Estimates for ideal, clean interfaces

1. hexagonal Si3N4(11-20) with a Ti3B4(001) overlayer: ML-estimated r²SCAN+rVV10 (remark: this method failed a lab check: work of separation) work of separation 3.06 J/m²
2. Fm-3m ScAs(100) on Fm-3m ZrB12(100): ML-estimated r²SCAN+rVV10 work of separation 2.24 J/m²
3. TbNiSb(100) with a TiN(100) overlayer: ML-estimated r²SCAN+rVV10 (remark: this method failed a lab check: work of separation) work of separation 1.56 J/m²
4. LaTaO4(001) with a perovskite CaSnO3(100) overlayer: ML-estimated r²SCAN+rVV10 work of separation 1.65 J/m²
5. RuAl(110) with a FeAl3Si2(110) overlayer: ML-estimated r²SCAN+rVV10 work of separation 3.63 J/m²
6. Li2Se(110) with a CoGe(001) overlayer: ML-estimated r²SCAN+rVV10 (remark: this method failed a lab check: work of separation) work of separation 1.26 J/m²
7. Pnma Ir2Si(010) on P63/mmc Mg(0001): ML-estimated r²SCAN+rVV10 work of separation 3.3 J/m²
8. MgO(100) with a Li2Se(111) overlayer: ML-estimated r²SCAN+rVV10 work of separation 0.49 J/m²
9. MgTi2O5(001) with a W5Si3(100) overlayer: ML-estimated r²SCAN+rVV10 (remark: this method failed a lab check: work of separation) work of separation 1.47 J/m²
10. Pnma PdGe(111) on I4/mmm Pt2Si(101): ML-estimated r²SCAN+rVV10 work of separation 2.4 J/m²
11. YP(100) with a Pt(111) overlayer: ML-estimated r²SCAN+rVV10 work of separation 2.8 J/m²
12. monoclinic BiVO4(11-1) with a Tc(10-10) overlayer: ML-estimated r²SCAN+rVV10 (remark: this method failed a lab check: work of separation) work of separation 1.54 J/m²
13. AlGaN2(010) [wurtzite (10-10)] with a SrCaSn(100) overlayer: ML-estimated r²SCAN+rVV10 work of separation 1.61 J/m²
14. F-43m ZnTe(100) on R-3m KSmS2(10-14): ML-estimated r²SCAN+rVV10 work of separation 0.61 J/m²
15. ZnTe(110) with an IrSi(101) overlayer: ML-estimated r²SCAN+rVV10 (remark: this method failed a lab check: work of separation) work of separation 1.05 J/m²
16. Pm-3m TmAu(111) on P63/mmc MoSe2(0001): ML-estimated r²SCAN+rVV10 (remark: this method failed a lab check: work of separation) work of separation 1.27 J/m²
17. C2/m NbSb2(20-1) on Fm-3m ScB12(110): ML-estimated r²SCAN+rVV10 work of separation 1.95 J/m²
18. Pnma LaFeO3(110) on C2/c Ta2O5(100): ML-estimated r²SCAN+rVV10 work of separation 1.87 J/m²
19. InPO4(011) with a Ge2ON2(110) overlayer: ML-estimated r²SCAN+rVV10 work of separation 1.56 J/m²
20. Cmcm Nb2B3(010) on Cmcm CaTi2O4(021): ML-estimated r²SCAN+rVV10 work of separation 3.47 J/m²
21. CaPtF6(01-12) with a Si(110) overlayer: ML-estimated r²SCAN+rVV10 work of separation 2.34 J/m²
22. AgAlTe2(103) with a CoSi(110) overlayer: ML-estimated r²SCAN+rVV10 (remark: this method failed a lab check: work of separation) work of separation 1.18 J/m²
23. BaPd(111) with a hexagonal Co(10-11) overlayer: ML-estimated r²SCAN+rVV10 work of separation 2.05 J/m²
24. InSb(100) with a ZnSnSb2(100) overlayer: ML-estimated r²SCAN+rVV10 work of separation 1.15 J/m²
25. Ni(001)/Ga2O3(100) (β-gallia structure) interface: ML-estimated r²SCAN+rVV10 (remark: this method failed a lab check: a work of adhesion's change between two substrates) work of separation 1.24 J/m²
26. Ta(110)/PtSi(210) (MnP type) interface: ML-estimated r²SCAN+rVV10 (remark: this method has passed no lab check, and failed one on pairs that react) work of separation 3.78 J/m²
27. WS2(0001) with a LuRh2(100) overlayer: ML-estimated r²SCAN+rVV10 (remark: this method failed a lab check: work of separation) work of separation 1.36 J/m²
28. Os(10-10) with a NbGe2(10-11) overlayer: ML-estimated r²SCAN+rVV10 work of separation 4.15 J/m²
29. ScVO4(101) with a NiSi2(110) overlayer: ML-estimated r²SCAN+rVV10 (remark: this method failed a lab check: work of separation) work of separation 0.64 J/m²
30. AlSb(110) with a BP(110) overlayer: ML-estimated r²SCAN+rVV10 work of separation 1.49 J/m²
31. Ba2ZnN2(110) with an Os(0001) overlayer: ML-estimated r²SCAN+rVV10 (remark: this method failed a lab check: work of separation) work of separation 2.17 J/m²
32. Pb(001)/AlPO4(10−12) (berlinite type) interface: ML-estimated r²SCAN+rVV10 (remark: this method failed a lab check: a work of adhesion's change between two substrates) work of separation 0.25 J/m²